Properties predicted by machine learning for materials that may not exist (not calculations):

Rb<sub>3</sub>ScNb<sub>2</sub>O<sub>8</sub> in C2/c, at 300 kelvin by ML-r2SCAN => lattice thermal conductivity at a crystallite size of 100 nm 1.01 W/mK
Na<sub>4</sub>Sr<sub>5</sub>Li<sub>6</sub>Ge<sub>5</sub>Te<sub>10</sub>S<sub>10</sub> in P-1 by ML-r2SCAN shifted to the HSE06 gap => absorption threshold for vertical transitions at α = 1 μm⁻¹ 2.41 eV
MgCu<sub>8</sub>Hg<sub>7</sub>Bi<sub>4</sub>S<sub>20</sub> in C2/m by ML-r2SCAN => Θ<sub>D</sub> 203 K
NaZnCl3 in Cmc21 by ML-r2SCAN+rVV10 => m<sub>h</sub>* (∥ c) 4.7 m_0
SrIrRuAs<sub>2</sub> in I-4m2 by ML-r2SCAN => ρ × λ (worst axis) 29.3 ×10⁻¹⁶ Ω m²
BaY<sub>3</sub>In<sub>2</sub>Ag<sub>10</sub>Rh in R-3m by ML-r2SCAN => interband part of Im ε(ω) at a photon energy of 1 eV 40.6
TiAlGa3Fe28 in P-3m1 by ML-r2SCAN => stiffness coefficient c<sub>11</sub> 258 GPa
NaSc2Cu2 in P4/mbm by ML-r2SCAN => universal elastic anisotropy index 1.11
K<sub>9</sub>Tl<sub>2</sub>AuSe<sub>9</sub> in P-1 by ML-r2SCAN+rVV10 shifted to the HSE06 gap => absorption threshold for vertical transitions at α = 1 μm⁻¹ 1.89 eV
TiRe<sub>2</sub>MoRu<sub>8</sub>Rh<sub>6</sub> in Fm-3m by ML-r2SCAN => reflectance at 650 nm 72.4 %
Rb2MnH9 in P-3m1 by ML-r2SCAN shifted to the HSE06 gap => constringence 31.8
BaPd2O4 in P21/m, (010) surface by ML-r2SCAN+rVV10 => filled surface-state position with respect to the VB maximum 0.299 eV